Estimates, from a fitted model

Columns: ML-estimated Debye temperature Θ_D [K]; ML-estimated thermal conductivity κ [W/(m K)]; ML-estimated linear thermal expansion coefficient [10⁻⁶/K]; ML-estimated melting temperature T_m [K]
platinum tin sulfide (PtSnS): 310, 6.3, 8.7, 1500
aluminum molybdenum nitride (Al2Mo3N): 380, 6.7, 8.2, 1900
YbPdBi2: 160, 14, 15.5, 1200
LaCaNiTe4: 190, 1.0, 16.4, 1400
barium terbium nickel oxide (BaTbNiO4): 360, 2.3, 11.8, 1800
yttrium silver selenide (YAg3Se3): 190, 0.49, 14.8, 1300
Ti5Sn2I (I4/mcm): 270, 2.8, 12.8, 1700
Ca2Mg2Pt: 250, 50, 18.9, 1100
LuGa5Fe intermetallic: 330, 25, 14.8, 1200
iridium germanide (Ir3Ge): 280, 6.0, 8.3, 1800
V3SiSn: 430, 4.9, 10.0, 1700
LiGdSe2: 240, 1.8, 17.5, 1600
K3AsS3: 210, 1.1, 31.9, 870
nickel indium telluride (NiInTe3): 170, 3.2, 14.7, 970
Cr3Rh intermetallic: 460, 9, 10.5, 1800
C1 Co1: 630, 15, 8.9, 1600
sodium palladium silicide (NaPdSi3) (I4mm, No. 107): 360, 27, 14.8, 1000
Nd16Pt3Ga10 intermetallic (P-62m, No. 189): 210, 1.9, 13.3, 1400
rhenium mercury oxide (Re2Hg2O7): 290, 3.1, 6.8, 1300
manganese aluminum silicide (Mn3AlSi): 510, 8, 13.4, 1400
K0.8Cs0.2FeS2: 230, 2.7, 22.0, 1100
V2CS (P63/mmc): 600, 20, 9.5, 2200
Ge1 H6 Na2: 360, 2.2, 28.8, 530
silver tantalum titanium sulfide (Ag0.03Ta0.7Ti0.3S2): 260, 3.1, 12.3, 1500